Estimates for ideal, clean interfaces

ML-estimated r2SCAN+rVV10 gives the Co2MnGe (100)/Ga (111) interface a work of separation of 3.5 J/m2.
ML-estimated r2SCAN+rVV10 predicts that the Zr3Te (110)/LaN (100) interface (remark: this method failed a lab check: work of separation) has a work of separation of 2.1 J/m2.
ML-estimated r2SCAN+rVV10 predicts that I4/mcm CuAl2(101) on P63mc MoN(10-11) has a work of separation of 3 J/m2.
ML-estimated r2SCAN+rVV10 predicts that Im-3m Mo(100) on I4122 CdAs2(110) (remark: this method failed a lab check: work of separation) has a work of separation of 3 J/m2.